These calculated values have been blurred a little, so none is exact.

The approximate DFT (r2SCAN) lowest energy found relative to the nearest pair (charge 0, 3.28 Å apart) for a N_O-Si_Al pair in theta-Al2O3 is 0.76 eV.
With the approximate DFT (r2SCAN) functional, the lowest energy found relative to the nearest pair (charge -1, 2.95 Å apart) for a B_C-Ge_C pair in C (Fd-3m) works out to about -1.3 eV.
Method: approximate DFT (r2SCAN); property: lowest energy found relative to the nearest pair (charge +1, 3.65 Å apart); structure: Cl on O's site next to In on Ga's site in β-Ga2O3 (C2/m); value: about -0.2 eV.
This section concerns a Si_Ga-V_N pair in α-GaN (remark: Si_Ga–v_N(+4) may not be converged), whose lowest energy found relative to the nearest pair (charge +4, 3.74 Å apart) in approximate DFT (r2SCAN) is about -0.5 eV.
The approximate DFT (r2SCAN) result for the lowest energy found relative to the nearest pair (charge +4, 3.61 Å apart) of the complex formed by a F substitutional on C and a vanadium substitutional on Si in 4H-SiC (P63mc) (remark: F_C–vanadium_Si(+4) may not be converged) is 0.87 eV.
With exchange and correlation described by approximate DFT (r2SCAN), the lowest energy found relative to the nearest pair (charge 0, 3.23 Å apart) for a V_Ga-V_N pair in wurtzite GaN (P63mc) is about 1.68 eV.
According to approximate DFT (r2SCAN), the lowest energy found relative to the nearest pair (charge +4, 4.57 Å apart) for a V_O-V_O pair in C-type Y2O3 equals -0.2 eV.
The lowest energy found relative to the nearest pair (charge +2, 4.5 Å apart) obtained with approximate DFT (r2SCAN) for a Ge_Ga-Si_Ga pair in alpha-GaN is about -0.38 eV.
For a Sb_Si-Sb_Si pair in zinc-blende SiGe (modeled as an ordered alloy), we find the approximate DFT (r2SCAN) lowest energy found relative to the nearest pair (charge +2, 5.55 Å apart) to be -0.19 eV.
At the approximate DFT (r2SCAN) level, the lowest energy found relative to the nearest pair (charge 0, 3.75 Å apart) for a Ca_Zr-V_O pair in monoclinic ZrO2 is 0.88 eV.
Applied to a C_O-Sc_Hf pair in HfZrO4 (Pc, modeled as an ordered alloy), approximate DFT (r2SCAN) gives the lowest energy found relative to the nearest pair (charge -3, 4.2 Å apart) as about -0.24 eV.
With the approximate DFT (r2SCAN) functional, the lowest energy found relative to the nearest pair (charge 0, 4.54 Å apart) for a C_O-V_O pair in bixbyite In2O3 (Ia-3) works out to 1.44 eV.
We consider an Al_Ti-F_O pair in anatase TiO2, for which the approximate DFT (r2SCAN) lowest energy found relative to the nearest pair (charge 0, 4.27 Å apart) is 0.10 eV.
Question: For an Al_Si-P_Si pair in diamond cubic Si, what is the lowest energy found relative to the nearest pair (charge 0, 3.85 Å apart) in approximate DFT (r2SCAN)? Answer: about 0.38 eV.
The approximate DFT (r2SCAN) number for the lowest energy found relative to the nearest pair (charge +2, 4.74 Å apart) of a F_O-F_O pair in rhombohedral LaAlO3 is about -0.2 eV.
Evaluating the lowest energy found relative to the nearest pair (charge +1, 4.3 Å apart) for a Zn_In-V_O pair in bixbyite In2O3 (Ia-3) with approximate DFT (r2SCAN) gives about 0.69 eV.
For a N_O-Nb_Zr pair in monoclinic ZrO2 (P21/c), the lowest energy found relative to the nearest pair (charge 0, 4.27 Å apart) at the approximate DFT (r2SCAN) level of theory is 0.4 eV.
Within approximate DFT (r2SCAN), the lowest energy found relative to the nearest pair (charge 0, 4.91 Å apart) for a C_As-Sn_In pair in CuAu-I ordered InGaAs2 (P-4m2, modeled as an ordered alloy) comes to about -0.1 eV.
